{"formula": "Tl2PbMo2O8", "sg": "R-3m", "xc": "ML-r2SCAN shifted to the HSE06 gap", "Δn (long-wavelength limit)": 0.0241}
{"formula": "triclinic C24H37AuY4O10", "sg": "P-1, No. 2", "xc": "ML-r2SCAN+rVV10 shifted to the HSE06 gap", "Δn (long-wavelength limit)": 0.111}
{"formula": "AgNaSeS4", "sg": "Imma", "xc": "ML-r2SCAN shifted to the HSE06 gap", "Δn (long-wavelength limit)": 0.53}
{"formula": "rhombohedral CaCoO6Ti2", "sg": "R3, No. 146", "xc": "ML-r2SCAN+U shifted to the HSE06 gap", "Δn (long-wavelength limit)": 0.109}
{"formula": "orthorhombic BaKO4P", "sg": "Pnma, No. 62", "xc": "ML-r2SCAN shifted to the HSE06 gap", "Δn (long-wavelength limit)": 0.0085}
{"formula": "triclinic C10H20N4O3", "sg": "P-1, No. 2", "xc": "ML-r2SCAN+rVV10 shifted to the HSE06 gap", "Δn (long-wavelength limit)": 0.136}
{"formula": "orthorhombic CaCrMgSe5Tb", "sg": "Amm2, No. 38", "xc": "ML-r2SCAN+rVV10 shifted to the HSE06 gap", "Δn (long-wavelength limit)": 0.152}
{"formula": "Tl4ScSe4", "sg": "C2/m", "xc": "ML-r2SCAN+rVV10 shifted to the HSE06 gap", "Δn (long-wavelength limit)": 0.197}
{"formula": "monoclinic C14H12Cl4Sn", "sg": "C2/c, No. 15", "xc": "ML-r2SCAN+rVV10 shifted to the HSE06 gap", "Δn (long-wavelength limit)": 0.184}
{"formula": "tetragonal Ca2NNaSe", "sg": "P4/mmm, No. 123", "xc": "ML-r2SCAN shifted to the HSE06 gap", "Δn (long-wavelength limit)": 0.072}
{"formula": "Al2In6Hg3Ge3Se21", "sg": "P21", "xc": "ML-r2SCAN+rVV10 shifted to the HSE06 gap", "Δn (long-wavelength limit)": 0.041}
{"formula": "Zn3B7O13F", "sg": "R3c", "xc": "ML-r2SCAN+U shifted to the HSE06 gap", "Δn (long-wavelength limit)": 0.029}
{"formula": "hexagonal Cl14Gd2INaNb3", "sg": "P6_3mc, No. 186", "xc": "ML-r2SCAN shifted to the HSE06 gap + spin-orbit coupling", "Δn (long-wavelength limit)": 0.155}
{"formula": "trigonal Al3Cl12Y", "sg": "P3_112, No. 151", "xc": "ML-r2SCAN+rVV10 shifted to the HSE06 gap", "Δn (long-wavelength limit)": 0.0080}
{"formula": "tetragonal CaS5Sr4", "sg": "I4/m, No. 87", "xc": "ML-r2SCAN shifted to the HSE06 gap + spin-orbit coupling", "Δn (long-wavelength limit)": 0.0011}
{"formula": "Mo4H14F5N2Sc", "sg": "Ibam", "xc": "ML-r2SCAN+rVV10 shifted to the HSE06 gap", "Δn (long-wavelength limit)": 0.152}